formula & space group & case & theory & remark & result \\
\hline
Cmcm TiSi2(021) on F-43m VFeSb(110) & - & - & ML-r2SCAN+rVV10 with HSE06 band edges & this method failed a lab check & electron Schottky barrier 0.51 eV \\
KSiS3 & P21/c & - & ML-r2SCAN & - & ε(0) 7.3 \\
Hf & R-3m & dilute Pd solute & ML-r2SCAN+rVV10 & - & solution energy relative to the elemental solute -0.31 eV \\
CuZnPdO4 & Imma, #74 & - & ML-r2SCAN & - & formation energy per atom -0.93 eV/atom \\
CsAg2Te2 & P4/nmm, #129 & - & ML-r2SCAN & without LO-TO splitting & highest Γ-point phonon frequency 158 cm⁻¹ \\
FePt2TaO8 & Immm, #71 & - & ML-r2SCAN+U+rVV10 and HSE06 & - & ε(0) 19.5 \\
Ca0.5Pb0.5SnO3/BiScO3 heterojunction, coherently strained to (001)-oriented PbTi0.5Sn0.5O3 & - & - & an ML model of a dielectric-dependent hybrid + SOC & this method failed a lab check & CBO (BiScO3 relative to Ca0.5Pb0.5SnO3) 0.25 eV \\
Sc3NiB7 & Cmcm, #63 & - & ML-r2SCAN & - & bare plasma frequency ωpl 2.74 eV \\